README: all listed values are machine-learned estimates of what the stated method would give and should not be cited as calculations or measurements. Some random noise has been added.

ML-DFT-HSE06 predicts the stepwise interstitial binding energy for an extra F atom between lattice sites attached to a cluster of three Al substituted next to a vacancy in diamond cubic Si (Fd-3m) (remark: all defects neutral) to be 3.32 eV.
The ML-DFT-HSE06 number for the pair binding energy (energy cost of separating the pair) for neutral pair from neutral constituents of the S–O complex (S<sub>Ge</sub>–O<sub>i</sub>) in Ge is about 0.8 eV.
Q: What is the ML-DFT-HSE06 binding energy (neutral defects, energy released on pairing) for a palladium–arsenic defect pair (Pd_Si–As_Si) in Si? A: 1.9 eV.
At the ML-DFT-HSE06 level, the binding energy (positive if they attract) (between neutral defects) for the complex formed by interstitial W and Al on the Ge site (W$_{i}$–Al$_{Ge}$) in zinc-blende Si$_{0.5}$Ge$_{0.5}$ (alloy in an ordered configuration) is 1.87 eV.
Based on ML-DFT-HSE06, the trapping energy (energy released when the neutral cluster binds one more neutral interstitial) for the complex formed when B at an interstitial site joins the vacancy-dopant cluster Te3V in Si-I is estimated at about 1.63 eV.
According to ML-DFT-HSE06, the complex binding energy (neutral pair from neutral constituents, energy cost of separating the pair) for the Li(Si)-Cu(Si) associate in silicon equals 1.6 eV.
Our ML-DFT-HSE06 estimate of the total association energy (energy released when the vacancy and all dopants come together, all species neutral) for a vacancy whose nearest neighbours include three In and one Be in diamond cubic Si (Fd-3m) is 6.3 eV.
With ML-DFT-HSE06, the trap binding energy (last interstitial only, all species neutral, positive if trapped) for an extra N atom between lattice sites held at the Sn4V cluster in diamond-cubic Ge (Fd-3m) is about 3.4 eV.
The entry for a complex of an interstitial Ag atom and an interstitial Ru atom in Ge records the ML-DFT-HSE06 binding energy (positive if they attract) (between neutral defects) as 0.9 eV.
Method: ML-DFT-HSE06; property: binding energy Eb (neutral pair from neutral constituents, positive means attraction); structure: a vanadium interstitial adjacent to a chromium interstitial in zinc blende SiGe (F4̄3m, #216, alloy with ordered site occupancy); value: 1.34 eV.
Evaluating the pairing energy for neutral pair from neutral constituents (positive = bound) for a complex of a beryllium substitutional on germanium and gold in an interstitial position (Be_Ge–Au_i) in zinc-blende SiGe (ordered mixed crystal) with ML-DFT-HSE06 gives 1.42 eV.
The short answer is that the ML-DFT-HSE06 binding energy (positive if they attract) (between neutral defects) for interstitial N next to interstitial Pt in diamond-cubic Ge (Fd-3m) is 2.06 eV.
Estimated binding energy (positive if they attract) (between neutral defects) for a defect pair of a Ta substitutional on Si and a Pd substitutional on Si (Ta_Si–Pd_Si) in zinc-blende Si0.5Ge0.5 (F-43m, atomically ordered alloy) (ML-DFT-HSE06): 2.1 eV.
At the ML-DFT-HSE06 level, the interstitial-to-cluster binding energy for one S atom in an interstitial position bound to a vacancy decorated with four Ga on adjacent substitutional sites in germanium (remark: all defects neutral) is about 5.9 eV.
Turning to C at an interstitial site adjacent to Sn on the Si site (C(i)–Sn(Si)) in zinc-blende Si0.5Ge0.5 (chemically ordered alloy), the ML-DFT-HSE06 binding energy (energy released on pairing) for neutral defects amounts to 0.7 eV.
The short answer is that the ML-DFT-HSE06 association energy (neutral pair from neutral constituents, energy released on pairing) for a lattice vacancy paired with a substitutional vanadium impurity in Si is 2.8 eV.
